Surrogate-model predictions

With ML-estimated HSE06, we obtain for the -2 state of S on interstitial sites in SiC (3C) a long-range migration barrier of 1.91 eV.